ML-DFT (r2SCAN) predicts that the In$_{2}$AsP(110)/Mo$_{3}$Si interface has an interface energy of 1.5 J/m². ML-DFT (r2SCAN) gives YAsIrO5 (C2/m) a hole mass of 2.6 m_e. ML-r²SCAN on a learned potential's paths predicts that K migration by the interstitial mechanism in KAuUSe3 (Cmcm) (charge: 2, path: the easiest) has a migration barrier of 0.3 eV. ML-r²SCAN+rVV10 predicts that Cs$_{2}$SnCl$_{6}$(110) grown on RbN$_{3}$(101) (remark: this method failed a lab check) has a work of separation of 0.3 J/m². ML-r²SCAN+rVV10 with HSE06 band edges gives a Pd(111)/LiTaO$_{3}$(11-20) stack (remark: this method failed a lab check) an electron barrier of 1.9 eV. ML-r²SCAN+U gives the (10-2) surface of SrScCr4BO10 (P-1) (from the bulk band edges) an ionization energy of 5.3 eV. ML-r²SCAN+rVV10 predicts that AgMg(110) on PdSi(011) (MnP structure) (remark: this method failed a lab check) has a work of separation of 2.1 J/m². an ML model of a learned potential gives a-Si$_{0.26}$Te$_{0.25}$S$_{0.49}$ a density of 2.7 g/cm³. ML-DFT (r2SCAN) predicts that the (113) surface of Y3Zr3Zn11Cu2Ni (P-4m2) has a work function of 3.8 eV. ML-r²SCAN+rVV10 predicts that monolayer Bi2Te3 on Y(10-10) has a unrelaxed work of separation of 4.3 J/m². ML-r²SCAN+rVV10 predicts that AgYIn2I6 (R3) has an estimated band gap of 2.5 eV. ML-r²SCAN+U and HSE06 gives triclinic Al$_{2}$Ru$_{2}$O$_{7}$ (P-1, triclinic) a static permittivity of 14. ML-hybrid DFT (HSE06) predicts that the point defect Cl$_\text{S}$ in hexagonal cadmium monosulfide (P6$_{3}$mc, hexagonal) (remark: further charges may be stable) has a transition level above valence band (+1/0) of 2.2 eV. ML-r²SCAN+rVV10 with HSE06 band edges predicts that monolayer InSe on NbC(100) (remark: this method failed a lab check) has an electron barrier of 0.0 eV. ML-r²SCAN+U gives trigonal CaCr(PO$_{4}$)$_{2}$ (P-3, trigonal) a mean electron mass of 2.8 m_e. ML-DFT (r2SCAN) gives H and Cl on each other's sites in CaCl2·4H2O (P-1) (charge: 0) an energy to exchange two nearby atoms of 2.9 eV.